compound & space group & method & longitudinal wave velocity [km/s] \\
\hline
Ag3Mn2O8 & C2/m & ML-r2SCAN+U & 4.19 \\
CaLa7ZnNi6Ge4 & F-43m & ML-r2SCAN & 4.00 \\
Th2V3Al & R-3m & ML-r2SCAN & 3.99 \\
Na3Al2As3 & P2_1/m & ML-r2SCAN+rVV10 & 4.38 \\
CdSnS3 & Pnma & ML-r2SCAN+rVV10 & 3.92 \\
In3Ir2Pt8Rh8 & P4/mmm & ML-r2SCAN & 4.83 \\
TcPt6Zn & P4/mmm & ML-r2SCAN & 4.49 \\
RuPd2Ga4 & Cmmm & ML-r2SCAN & 5.00 \\